Machine-learning estimates, not calculations

compound & space group & case & theory & remark & result \\
\hline
HfSiO4 & - & P_O with a neighbouring V_O [-1], zircon-type & ML-estimated r2SCAN & - & migration barrier 3.93 eV \\
o-HfO2 & Pca21 & nearest-neighbor pair of B in place of one Hf atom and As replacing a Hf atom & ML-predicted HSE06 & - & defect-pair binding energy for As_Hf(+1) + B_Hf(-1) → As_Hf–B_Hf(0) 0.91 eV \\
diamond cubic Si & Fd-3m & Cl_i interstitial beside a Li_Si substitution & estimated HSE06 & - & charge-neutral pair binding energy 2.57 eV \\
wurtzite GaN & - & Na on Ga's site next to interstitial Be & ML-predicted HSE06 & - & association energy for Na_Ga(-1) + Be_i(+2) → Na_Ga–Be_i(+1) 2.38 eV \\
quartz-type GeO2 & - & Si at an O site beside Be in place of one Ge atom & estimated HSE06 & - & binding energy (positive if they attract) (Be_Ge(0) + Si_O(+4) → Be_Ge–Si_O(+4)) 6.55 eV \\
Hf0.5Zr0.5O2 in hafnia's polar orthorhombic form, with Hf and Zr in alternate (001) planes & - & Al on Hf's site next to a vacancy of Hf & estimated HSE06 & - & reaction energy gain for Al_Hf(-1) + v_Hf(-2) → Al_Hf–v_Hf(-3) 0.65 eV \\
alpha-quartz SiO2 & - & Nb on Si's site next to interstitial F & ML-predicted HSE06 & shallow levels aren't counted & -1/-2 level relative to the VBM 6.96 eV \\
alpha-Al2O3 & - & first-neighbour pair formed by a single N interstitial and one F atom in an interstitial position & ML-estimated HSE06 & - & binding energy (positive if they attract) (F_i(-1) + N_i(-1) → F_i–N_i(-2)) 0.03 eV \\
monoclinic Ga2O3 & - & nearest-neighbor pair of Mn on the Ga site and Mg substituting for Ga & ML-predicted HSE06 & - & energy gain upon Mg_Ga(-1) + Mn_Ga(+1) → Mg_Ga–Mn_Ga(0) 0.52 eV \\
β-Si3N4 & - & Ge_Si substitution next to a Sr_Si substitution & surrogate HSE06 & shallow levels aren't counted & location of ε(+1/0) above the valence band edge 0.6 eV \\
tetragonal ZrO2 & - & Sc_i [+3] & surrogate r2SCAN & - & hopping barrier for long-range diffusion 2.52 eV \\
zinc-blende InP & - & nearest-neighbour configuration of the Li-on-In substitution and N occupying one P site & estimated HSE06 & - & binding energy with the Fermi level at mid-gap 0.32 eV \\
AlN & P63mc & Hf interstitial in charge state +1, wurtzite & surrogate HSE06 & - & activation energy for migration 1.79 eV \\
4H-SiC & - & scandium on the carbon site beside a magnesium atom occupying a silicon site & ML-HSE06 & - & charge-conserving binding energy for Mg_Si(-2) + Sc_C(0) → Mg_Si–Sc_C(-2) 0.88 eV \\
wurtzite ZnO & P63mc & 1NN complex of Mo occupying one Zn site with the Cd_Zn substitutional defect & ML-predicted HSE06 & - & binding energy (positive if they attract) (Fermi level at the valence band's top) -0.24 eV \\
GaAs & F-43m & interstitial Hf atoms carrying total charge +2, zinc-blende & ML-predicted r2SCAN & - & rate-limiting migration barrier 1.67 eV \\
bulk 2H-MoS2 & - & C on S's site next to Mg on Mo's site & ML-estimated HSE06 & shallow levels aren't counted & energy of the 0/-1 transition above the valence band top 0.67 eV \\
α-SnO & - & F in place of one O atom next to S substituting for O & estimated HSE06 & - & binding energy at E_F = mid-gap 0.07 eV \\
rhombohedral LaAlO3 & - & H_i defect next to substitutional Ti on the Al site & ML-HSE06 & - & binding energy of the +2 complex -0.05 eV \\
MgO & Fm-3m & Ti-on-Mg substitution next to Y substituting for Mg & ML-HSE06 & shallow levels aren't counted & distance of the +2/+1 level below the conduction band 2.17 eV \\
cubic Y2O3 & - & complex of an interstitial Na atom and substitutional Al on the Y site at nearest-neighbour separation & surrogate HSE06 & shallow levels aren't counted & thermodynamic 0/-1 level above the valence band 5.4 eV \\
3C-GaP & - & complex of a single H interstitial and the Li_i defect at nearest-neighbour separation & ML-HSE06 & - & charge-neutral pair binding energy 2.21 eV \\
bixbyite In2O3 & - & P on In's site next to Re on In's site & ML-predicted HSE06 & - & reaction energy gain for P_In(+2) + Re_In(+2) → P_In–Re_In(+4) -0.51 eV \\
zinc-blende BN & - & Li_B-O_i pair & surrogate HSE06 & - & pair binding energy for a Fermi level at mid-gap 0.8 eV \\
BAs & F-43m & Au interstitial in charge state +1, zinc-blende & ML-estimated r2SCAN & - & migration barrier 1.2 eV \\